These calculated values have been blurred a little, so none is exact.

The approximate DFT (r2SCAN) data give the interface segregation energy with respect to a bulk-like site in Al0.25Ga0.75N for Sn in place of Al or Ga at the interface of Al0.25Ga0.75N on GaN(0001) (2.85×10¹⁴ per cm²) as 0.0 eV.
Applied to the Si/Si0.75Ge0.25(001) heterostructure with Ga replacing an interfacial Ge or Si atom (1.66·10¹⁴ at./cm²) (remark: the alloy is an ordered stand-in), approximate hybrid DFT (HSE06) gives the interface segregation energy with respect to a bulk-like site in Si0.75Ge0.25 as about -0.06 eV.
Estimated ΔE_seg (bulk Ge → interface) for interstitial oxygen at the interface of germanium grown on (001)-oriented Si0.25Ge0.75 (1.59·10¹⁴ at./cm²) (remark: the alloy is an ordered stand-in) (approximate DFT (r2SCAN)): -1.82 eV.
System: interstitial copper at the interface of silicon grown on (001)-oriented Si0.75Ge0.25 (1.66·10¹⁴ at./cm²) (remark: the alloy is an ordered stand-in); functional: approximate DFT (r2SCAN); interface segregation energy with respect to a bulk-like site in Si0.75Ge0.25: -0.01 eV.
With the approximate hybrid DFT (HSE06) functional, the ΔE_seg (bulk Si → interface) for Bi_Ge or Bi_Si at the Ge/Si(001) interface (1.69·10¹⁴ at./cm²) works out to 0.00 eV.
Approximate hybrid DFT (HSE06) | H in an interfacial interstitial site of the GaAs/Ge(001) heterostructure (1.55·10¹⁴ at./cm²) (remark: another sort of site lies lower) | ΔE_seg (bulk Ge → interface) | -0.1 eV
At the approximate hybrid DFT (HSE06) level, the interface segregation energy with respect to a bulk-like site in In0.25Ga0.75As for zinc sitting on gallium or indium sites where the In0.25Ga0.75As layer meets the underlying GaAs(001) (1.56·10¹⁴ at./cm²) is 0.1 eV.
With the approximate DFT (r2SCAN) functional, the interface segregation energy with respect to a bulk-like site in In0.5Ga0.5P for scandium sitting on gallium or indium sites where the In0.5Ga0.5P layer meets the underlying GaAs(001) (0.78·10¹⁴ at./cm²) works out to about 0.1 eV.
The approximate hybrid DFT (HSE06) result for the interface segregation energy with respect to a bulk-like site in GaN of substitutional Te on the N site at the Al0.25Ga0.75N/GaN(0001) interface (2.85·10¹⁴ at./cm²) is -0.04 eV.
The short answer is that the approximate DFT (r2SCAN) ΔE_seg (bulk Si → interface) for interstitial Cu at the Ge/Si(110) interface (0.8·10¹⁴ at./cm²) (remark: another sort of site lies lower) is 0.01 eV.
The approximate DFT (r2SCAN) number for the ΔE_seg (bulk Si → interface) of the Si/Si0.75Ge0.25(001) heterostructure with Se replacing an interfacial Ge or Si atom (1.66·10¹⁴ at./cm²) (remark: the alloy is an ordered stand-in) is about -0.08 eV.
